Task: estimate the ML-r²SCAN result for amorphous Bi65Ta25Y10 oxide (remark: a learned potential made the glass).
Answer: ε_s 26.0

Task: estimate the ML-r2SCAN+rVV10 result for RuSnTe3 (space group R-3m).
Answer: modulus of rigidity (G) 20.2 GPa